Estimates, from a fitted model

# ML-estimated Young modulus [GPa]; ML-estimated average volume per atom [Å^3]; ML-estimated Debye characteristic temperature [K]; ML-estimated melting point [K]
Pd2CN (I4/mmm) is 65 13.24 211 944
YP2Mo is 213 17.41 464 2069
V2SnSi is 194 15.61 407 1588
Mo3C2 is 412 11.47 616 2608
Yb2Dy2Er2Si6O21 is 187 12.71 480 2169
Ti2BSe is 232 14.15 526 2109
KB3H11N is 15.9 10.27 315 467
Nb2ZnC is 248 14.35 465 2022
Mn2Pt is 191 14.53 332 1835
Zn4Ta6N12Se (I-43m) is 247 12.39 420 2046
MoC is 546 10.25 756 2913
Ti0.31V0.69C is 479 9.51 933 2898
Al3Fe2Ag3Te9 is 41.5 28.8 178 1016
LaIn0.6Sn0.4 is 71 31.1 200 1524
Ti2AlC0.51N0.49 (P63/mmc) is 287 13.42 736 2351
Al3Ni is 171 14.56 530 1269
Re0.85Ru0.15 is 476 14.50 417 2975
Ti0.44Sc0.11Ta0.44V0.01C is 497 10.89 664 3188
Ta0.33Fe0.22Al0.423Ga0.027 is 263 14.74 417 1815
TiC0.24N0.76 is 470 9.74 923 3238
Fe3.28Ge0.72N0.95 is 181 10.94 387 1257
AuS2 is 45.3 21.0 194 882
V0.75Ti0.25B0.88 is 488 9.73 936 2849
Co2Fe0.55V0.45Si is 243 11.17 474 1632